These calculated values have been blurred a little, so none is exact

InGaZnO4 (P2/m), N on O's site next to a vacancy of Ga, an ordered alloy by approximate HSE (remark: the host may rearrange around N_O–v_Ga(+4); N_O–v_Ga(+4) may not be converged; the host may rearrange around N_O–v_Ga(+2)) -> (+2/+4) thermodynamic transition level below the conduction band edge 1.73 eV
corundum (alumina), gallium-on-aluminum substitution paired with a gallium-on-aluminum substitution by approximate HSE -> pairing energy (energy cost of separating the pair) for (Ga_Al-Ga_Al)[0] formed from Ga_Al[0] + Ga_Al[0] 0.01 eV
zinc-blende SiGe (F-43m), vacancy of Si next to interstitial F, an ordered alloy by approximate HSE (remark: v_Si–F_i(0) can rearrange into a lower defect; v_Si–F_i(-1) can rearrange into a lower defect) -> (-1/0) thermodynamic transition level above the valence band edge 0.48 eV
monoclinic zirconia, niobium-on-zirconium substitution paired with a nitrogen-on-oxygen substitution by approximate HSE (remark: N_O–Nb_Zr(+6) may not be converged) -> pairing energy (energy cost of separating the pair) for Fermi level at the host's own trapped hole's level -0.68 eV
monoclinic ordered Hf0.5Zr0.5O2 (Pc), silicon-on-hafnium substitution paired with an aluminum-on-zirconium substitution, chemically ordered alloy by approximate HSE (remark: some electrons of Al_Zr–Si_Hf(-2) may be the host's own; some electrons of Al_Zr–Si_Hf(-3) may be the host's own) -> (-3/-2) thermodynamic transition level above the valence band edge 5.16 eV
monoclinic hafnium oxide, fluorine interstitial paired with a lanthanum-on-hafnium substitution by approximate HSE (remark: the host may rearrange around La_Hf–F_i(0); the host may rearrange around F_i(0); F_i can rearrange into a lower defect) -> pairing energy (energy cost of separating the pair) for (La_Hf-F_i)[0] formed from La_Hf[0] + F_i[0] 1.91 eV
4H-silicon carbide (P6_3mc), carbon vacancy paired with a nitrogen-on-carbon substitution by approximate HSE -> (+1/+2) thermodynamic transition level above the valence band edge 1.41 eV
zircon (ZrSiO4), hydrogen interstitial paired with a lanthanum-on-zirconium substitution by approximate HSE -> pairing energy (energy cost of separating the pair) for (La_Zr-H_i)[+2] formed from La_Zr[+1] + H_i[+1] 0.42 eV
diamond cubic silicon (Fd-3m), vacancy paired with bismuth on a lattice site by approximate HSE -> (0/+1) thermodynamic transition level above the valence band edge -0.34 eV
rhombohedral YOF (yttrium oxyfluoride) (R-3m), vacancy-mediated hafnium diffusion on the yttrium sublattice, rhombohedral, 2- charge state by approximate r²SCAN -> E_m in the (0 0 1) plane 3.21 eV
bixbyite yttrium oxide, hafnium-on-yttrium substitution paired with a hafnium-on-yttrium substitution by approximate HSE -> (0/+1) thermodynamic transition level above the valence band edge 4.77 eV
cubic C (carbon) (Fd-3m), magnesium on a lattice site by approximate HSE -> (-2/-1) thermodynamic transition level above the valence band edge 3.48 eV
tetragonal SnO2 (tin dioxide) (P4_2/mnm), calcium interstitial migration, rutile, 2+ charge state by approximate r²SCAN -> migration barrier along [0 0 1] 0.23 eV
alpha-quartz silica, hydrogen interstitial paired with a tin-on-silicon substitution by approximate HSE -> pairing energy (energy cost of separating the pair) for (Sn_Si-H_i)[0] formed from Sn_Si[0] + H_i[0] 1.39 eV
bixbyite In2O3 (Ia-3), Hf on In's site next to interstitial F by approximate HSE (remark: Hf_In–F_i can rearrange into a lower defect; F_i can rearrange into a lower defect) -> pairing energy (energy cost of separating the pair) for (Hf_In-F_i)[0] formed from Hf_In[+1] + F_i[-1] 0.69 eV
h-BN (P63/mmc), N on B's site next to O on N's site by approximate HSE -> (0/+1) thermodynamic transition level above the valence band edge 2.19 eV